Predictions of a model fitted to DFT:

## FeBi<sub>2</sub>ScO<sub>6</sub> [P2<sub>1</sub>/c, No. 14]
ML-DFT-r2SCAN results
single-crystal elastic constant C12: 115 GPa